# Machine-learning estimates for materials that may not exist (not calculations)

Task: estimate the ML-r2SCAN with HSE06's shift result for non-crystalline 68.8SiO2·16.6P2O5·10.8B2O3·3.8BaO (remark: a learned potential made the glass; this method failed a lab check).
Answer: predicted Tauc gap 7.57 eV

Q: What does ML-r2SCAN with HSE06's shift give for amorphous Hf54Ti46 oxide (remark: a learned potential made the glass; this method failed a lab check)?
A: The predicted Tauc gap is 4.20 eV.

Q: What does ML-r2SCAN with HSE06's shift give for non-crystalline 38.8Ta2O5·25Bi2O3·27.6GeO2·8.6La2O3 (remark: a learned potential made the glass; this method failed a lab check)?
A: The predicted Tauc gap is 4.28 eV.

Task: estimate the ML-r2SCAN with HSE06's shift result for non-crystalline 87HfO2·13Ta2O5 (remark: a learned potential made the glass; this method failed a lab check).
Answer: predicted Tauc gap 4.98 eV

Q: What does ML-r2SCAN with HSE06's shift give for non-crystalline 56.1SiO2·17B2O3·26.9TiO2 (remark: a learned potential made the glass; this method failed a lab check)?
A: The predicted Tauc gap is 4.87 eV.

Task: estimate the ML-r2SCAN with HSE06's shift result for amorphous B75W14Ga11 oxide (remark: a learned potential made the glass; this method failed a lab check).
Answer: predicted Tauc gap 4.73 eV

Task: estimate the ML-r2SCAN with HSE06's shift result for non-crystalline B0.55Al0.45O1.265N0.156 (remark: a learned potential made the glass; this method failed a lab check).
Answer: predicted Tauc gap 6.01 eV

Task: estimate the ML-r2SCAN with HSE06's shift result for amorphous Si25Ge6Se69 (remark: a learned potential made the glass; this method failed a lab check).
Answer: predicted Tauc gap 2.09 eV

Q: What does ML-r2SCAN with HSE06's shift give for amorphous Ca80Lu20 oxide (remark: a learned potential made the glass; this method failed a lab check)?
A: The predicted Tauc gap is 4.37 eV.

Task: estimate the ML-r2SCAN with HSE06's shift result for amorphous Nb43Te15S42 (remark: a learned potential made the glass; this method failed a lab check).
Answer: predicted Tauc gap 2.00 eV

Task: estimate the ML-r2SCAN with HSE06's shift result for non-crystalline La30As17Te47Se6 (remark: a learned potential made the glass; this method failed a lab check).
Answer: predicted Tauc gap 1.44 eV

Task: estimate the ML-r2SCAN with HSE06's shift result for amorphous Mg14Ge15Ag56Se15 (remark: a learned potential made the glass; this method failed a lab check).
Answer: predicted Tauc gap 1.35 eV

Q: What does ML-r2SCAN with HSE06's shift give for non-crystalline 32.5In2O3·51.7SnO2·15.9WO3 (remark: a learned potential made the glass; this method failed a lab check)?
A: The predicted Tauc gap is 2.91 eV.

Task: estimate the ML-r2SCAN with HSE06's shift result for non-crystalline Ge24Sb10Se49S17 (remark: a learned potential made the glass; this method failed a lab check).
Answer: predicted Tauc gap 1.79 eV

Task: estimate the ML-r2SCAN with HSE06's shift result for non-crystalline 59.2BaO·29.1HfO2·11.7Ta2O5 (remark: a learned potential made the glass; this method failed a lab check).
Answer: predicted Tauc gap 5.19 eV

Q: What does ML-r2SCAN with HSE06's shift give for amorphous Ti85Ge11Ta4 oxide (remark: a learned potential made the glass; this method failed a lab check)?
A: The predicted Tauc gap is 4.06 eV.

Task: estimate the ML-r2SCAN with HSE06's shift result for amorphous La63Zr21Hf16 oxide (remark: a learned potential made the glass; this method failed a lab check).
Answer: predicted Tauc gap 5.20 eV

Q: What does ML-r2SCAN with HSE06's shift give for non-crystalline Ag43Ge16Te24Se17 (remark: a learned potential made the glass; this method failed a lab check)?
A: The predicted Tauc gap is 0.76 eV.

Task: estimate the ML-r2SCAN with HSE06's shift result for non-crystalline Ga17As5Te78 (remark: a learned potential made the glass; this method failed a lab check).
Answer: predicted Tauc gap 0.65 eV

Q: What does ML-r2SCAN with HSE06's shift give for non-crystalline In27Ge37Te36 (remark: a learned potential made the glass; this method failed a lab check)?
A: The predicted Tauc gap is 0.27 eV.

Task: estimate the ML-r2SCAN with HSE06's shift result for non-crystalline 46.5ZnO·45.4SiO2·8.1B2O3 (remark: a learned potential made the glass; this method failed a lab check).
Answer: predicted Tauc gap 4.39 eV

Q: What does ML-r2SCAN with HSE06's shift give for non-crystalline 31.6Al2O3·39.5SiO2·28.9BaO (remark: a learned potential made the glass; this method failed a lab check)?
A: The predicted Tauc gap is 6.02 eV.

Q: What does ML-r2SCAN with HSE06's shift give for non-crystalline 58Ta2O5·42K2O (remark: a learned potential made the glass; this method failed a lab check)?
A: The predicted Tauc gap is 4.86 eV.

Q: What does ML-r2SCAN with HSE06's shift give for non-crystalline Sb19Se76S5 (remark: a learned potential made the glass; this method failed a lab check)?
A: The predicted Tauc gap is 1.24 eV.